TiCoPt (space group Pmmn), (1 0 2) surface
functional: ML-DFT (r2SCAN)
electron work function: 4.31 eV

MoO<sub>3</sub> (space group Pbcn), (1 1 0) surface, from the bulk band edges
functional: ML-hybrid DFT (HSE06)
ionization potential: 9.22 eV